Machine-learning estimates, not calculations

silica (P3221, no. 154), Lu(i) diffusion, α-quartz, q=+3 / ML-predicted HSE06 / migration barrier 0.73 eV
zinc oxide, fluorine–magnesium defect pair (F(i)–Mg(Zn)) / ML-HSE06 (remark: shallow levels aren't counted) / transition level above valence band (+1/0) 0.2 eV
silicon, oxygen–indium defect pair (O(Si)–In(Si)) / ML-HSE06 (remark: shallow levels aren't counted) / transition level above valence band (0/-1) 0.99 eV
ferroelectric orthorhombic hafnium oxide, lithium–yttrium defect pair (Li(i)–Y(Hf)) / surrogate HSE06 / binding energy (positive if they attract) (Y_Hf(-1) + Li_i(+1) → Y_Hf–Li_i(0)) 0.27 eV
monoclinic gallium oxide, nitrogen–cadmium defect pair (N(O)–Cd(Ga)) / estimated HSE06 (remark: shallow levels aren't counted) / transition level above valence band (+5/+4) 0.23 eV
aluminum nitride, tellurium–nitrogen defect pair (Te(N)–N(Al)) / ML-estimated HSE06 (remark: shallow levels aren't counted) / transition level below conduction band (-1/-2) 1.42 eV
silicon carbide (F-43m, no. 216), vacancy-mediated indium diffusion on the silicon sublattice, 3C, q=-2 / ML-r2SCAN / migration barrier 4.13 eV
monoclinic ZrO2 (P21/c), Be on Zr's site next to interstitial H / surrogate HSE06 / binding energy (positive if they attract) (Fermi level at the conduction band's bottom) 0.06 eV
Si3N4 (P63/m), O migration by the interstitial mechanism, β-phase, charge +2 / ML-r2SCAN / migration barrier 1.37 eV
HfZrO4 (Pc), Na on Hf's site next to interstitial H, an ordered alloy / surrogate HSE06 / binding energy (positive if they attract) (Na_Hf(-3) + H_i(+1) → Na_Hf–H_i(-2)) 1.05 eV
yttrium oxide (Ia-3, no. 206), vacancy-mediated lutetium diffusion on the yttrium sublattice, bixbyite, q=-3 / estimated r2SCAN / migration barrier 3.06 eV